ML estimates.

crystal; symmetry; case; functional; remark; result
GaHoNdO6Y; P2_1, no. 4; -; ML-HSE; -; ε∞ 4.05
monoclinic CuAl(11-2)/orthorhombic AlO2H(100) Schottky contact; -; -; ML-r2SCAN+rVV10 with HSE06 band edges; this method failed a lab check; Schottky barrier height for electrons 2.89 eV
P-3m1 Pr2O3(0001) on I4/mcm Ba3SiO5(112), fit 2; -; -; ML-r2SCAN+rVV10 with HSE06 band edges; 4f levels left out; band offset VBM(Pr2O3) − VBM(Ba3SiO5) -1.80 eV
(010) ordered Mg0.5Zn0.5S surface; Pmn2_1, no. 31; -; ML-r²SCAN; -; surface energy γ 0.54 J m⁻²
Na5O5W; P-1, no. 2; -; ML-r2SCAN+U; -; electron band mass 1.72 m_0
F19OV10; Amm2, no. 38; -; ML-r2SCAN+U; -; electron band mass 7.9 m_0
(001) PtRu4Ta2Zn surface; I4_1/amd, no. 141; -; ML-r²SCAN; -; surface energy γ 2.48 J m⁻²
cubic ScAl3(111)/monoclinic La2SiO5(10-1) interface; -; -; ML-r2SCAN+rVV10; this method failed a lab check; work of separation W_sep 0.98 J m⁻²
H14O4S3Sn12; P-1, no. 2; -; ML-r2SCAN+rVV10; -; hole eff. mass 1.47 m_0
F7InSn; P2_1/c, no. 14; -; ML-r²SCAN; -; ε∞ 2.34
(001) Ag4Li2O surface; I4/mmm, no. 139; -; ML-r²SCAN; -; E_vac − EF 3.87 eV
amorphous hafnium lanthanum aluminum oxide (La/(Hf+La+Al) = 0.3, Al/(Hf+La+Al) = 0.26); -; -; ML-r2SCAN+rVV10; a learned potential made the glass; tensile modulus 116 GPa
ScNiGa2 on top of ZnO(0001); -; -; ML-r2SCAN with HSE06 band edges; this method failed a lab check; Schottky barrier height for electrons -0.84 eV
junction between SrxCa1−xHfO3 (x = 0.5) and CaZrO3 on NdGaO3(001); -; -; an ML model of a dielectric-dependent hybrid + spin-orbit coupling; this method failed a lab check; band offset CBM(CaZrO3) − CBM(Sr0.5Ca0.5HfO3) -0.23 eV
YScO3; P63cm; Al on Sc's site; ML-HSE; further charges may be stable; ε(+/0) − Ev 0.71 eV
AgGaTe4Zn2; Cc, no. 9; -; ML-HSE; -; E_form -0.49 eV/atom
BeCo on top of β-Ga2O3(001); -; -; ML-r2SCAN with HSE06 band edges; this method failed a lab check; Schottky barrier height for electrons -0.02 eV
amorphous SiO2/HfO2 with an oxide layer of 75% Ce and 25% Sr; -; -; ML-r²SCAN; "a learned potential made the glass; this method failed a lab check; the HfO2 is largely crystalline"; threshold-voltage change (ΔVTH) -0.592 V
(1-10) MnO16Ti7 surface; P1, no. 1; -; ML-r²SCAN; -; surface energy γ 0.95 J m⁻²
Na5TlO4; Pbca; -; ML-r²SCAN; -; ε∞ 3.29
junction between BaxSr1−xTiO3 (x = 0.5) and SrHfO3 on SrTiO3(001); -; -; an ML model of a dielectric-dependent hybrid + spin-orbit coupling; this method failed a lab check; band offset CBM(SrHfO3) − CBM(Ba0.5Sr0.5TiO3) 2.28 eV
Ge2NiSe4; Pnma, no. 62; -; ML-HSE; -; predicted Eg 1.02 eV
junction between InxGa1−xAs (x = 0.5625) and InP1−xSbx (x = 0.1875) on InP(001); -; -; ML-HSE06 + spin-orbit coupling; this method failed a lab check; band offset CBM(InP0.8125Sb0.1875) − CBM(In0.5625Ga0.4375As) 0.24 eV
V5Sb4Ru; P4/mmm; -; ML-r²SCAN; -; incompressibility 81 GPa
Ca2PdZn; Amm2, no. 38; -; ML-r²SCAN; -; shear elastic modulus 19.0 GPa
Zn3AsH26C24N7; P6_3, no. 173; -; ML-HSE; -; predicted Eg 4.92 eV
Al7B8BeCa4FO27; R3, no. 146; -; ML-r²SCAN; -; εs 5.90
K2PdF4 (potassium tetrafluoropalladate(II)); C2/m, no. 12; -; ML-r²SCAN; -; ε∞ 2.26
AsSc4Se3; I4/mmm, no. 139; -; ML-r2SCAN+rVV10; -; plasma energy 4.76 eV
C12H15AlN2; P2_1/m, no. 11; -; ML-r2SCAN+rVV10; -; electron band mass 4.2 m_0
AsRu6V5; Immm, no. 71; -; ML-r²SCAN; -; plasma energy 2.45 eV
junction between Si and Si1−xGex (x = 0.53125) on Ge(110); -; -; ML-HSE06 + spin-orbit coupling; this method failed a lab check; band offset VBM(Si) − VBM(Si0.46875Ge0.53125) -0.27 eV